Rough figures, taken from calculations and perturbed at random.

At the approximate r2SCAN level, the ideal work of separation with unrelaxed surfaces for crystalline Y on a-ZrO₂, with 4.5 O/nm² at the interface (remark: a learned potential made the glass) is 4.74 J/m^2.
The table lists the approximate HSE06 metastable donor ionization energy (+1/0) for the Li_Zn-V_O associate in ZnO (zinc oxide) as about -0.21 eV.
With the approximate HSE06 functional, the (+4/+2) transition level above the valence band for the S_P-V_P associate in InP (indium phosphide) (remark: at or just beyond a band edge in HSE06) works out to about 0.00 eV.
This section concerns the Ir(Ga) alloy at 400 K, whose most negative segregation energy in approximate r2SCAN is about -0.96 eV.
For reference, the approximate r2SCAN+rVV10 with HSE06 band edges conduction band discontinuity ΔEc (positive if higher in CuBS₂) for CuBS₂(103) on a SnO₂(101) substrate is about 1.68 eV.
We report the approximate r2SCAN E(dopant in In₀.₅Al₀.₅As) − E(dopant in In₀.₅Ga₀.₅As) for interfacial As-site C in the In₀.₅Al₀.₅As/In₀.₅Ga₀.₅As(001) heterostructure (1.44×10¹⁴ per cm²) as about -0.1 eV.
Here the binding energy Eb (EF = Ev + Eg/2, isolated defects minus complex) for the As_Ga-In_Ga associate in GaAs (gallium arsenide) is given by approximate HSE06 as about 0.11 eV.
For the E(impurity at interface) − E(impurity in bulk Si) of Li_i at the Si₀.₅Ge₀.₅/Si(001) heterointerface (1.69×10¹⁴ per cm²) (remark: the alloy is an ordered stand-in), approximate HSE06 yields -0.02 eV.
In the case of the a-La₂Ti₂O₇/InGaAs₂ interface (remark: a learned potential made the glass; this method failed its lab check), the valence band discontinuity ΔEv (positive if higher in InGaAs₂) from approximate r2SCAN with hybrid band edges is 2.45 eV.
Approximate HSE06 puts the binding energy Eb (neutral pair from neutral constituents, isolated defects minus complex) for Zn on Sn's site next to Zn on Sn's site in rutile SnO2 (P42/mnm) (remark: the host may rearrange around Zn_Sn–Zn_Sn(0)) at 1.94 eV.
System: Fe substituting for Ga or In at the In₀.₅Ga₀.₅P/GaAs(001) interface (1.56×10¹⁴ per cm²); functional: approximate r2SCAN; shift of the VBO and CBO (In₀.₅Ga₀.₅P − GaAs): 0.0 eV.
Next is the Zr–vacancy pair moving on the Ta sublattice in bcc tantalum, where approximate r2SCAN puts the E_bind of the vacancy-impurity complex (attractive if > 0) at 0.48 eV.
Note that the approximate PBE0 acceptor ionization energy (0/-1) for the Al_Hf-F_O associate in monoclinic HfZrO₄ (HZO) (Pc, an ordered alloy) is about 5.43 eV.
